Within an ML model of a dielectric-dependent hybrid + SOC, BaTiO3/NaTaO3 on SrTiO3(001) (remark: this method failed a lab check) is found to have a hole barrier from the first layer into the second of 0.7 eV.

Within ML-r²SCAN on a learned potential's paths, V(Ni) migration in mu-Nb₇Ni₆ (path: the easiest) is found to have a migration barrier of 1.5 eV.

Within ML-r²SCAN+rVV10 with HSE06 band edges, monolayer Bi2Te3 on As(01-12) (remark: this method failed a lab check) is found to have an electron barrier of -0.5 eV.

the junction between GaAs and InₓAl₁₋ₓP (x = 0.625), strained to GaAs (110) was studied in ML-HSE06 + SOC (remark: this method failed a lab check), where its electron barrier from the first layer into the second equals 0.2 eV.